Estimates for ideal, clean interfaces

Ti₂O₃(0001)/ZrNi₃(0001) junction; ML-estimated r2SCAN+rVV10; work of separation 2.8 J/m2